A fitted model's guesses (not simulated directly).

Crystal & Space group & Case & Functional & Remark & (0/-) CTL above the VBM [eV] \\
\hline
Eu2GeS4 & P21 & Eu vacancy & ML-HSE & further charges may be stable & 0.53 \\
MgK2O2 & Ibam & vacancy on the Mg sublattice (V_Mg) & ML-r²SCAN with HSE06 band edges & further charges may be stable & 1.56 \\
ULi2Cs2S4 & C2/m & Li-on-S antisite (Li_S) & ML-HSE & further charges may be stable & 2.41 \\
Ag2SrS2 & I41/amd & Sr-on-Ag antisite (Sr_Ag) & ML-HSE & further charges may be stable & 2.74 \\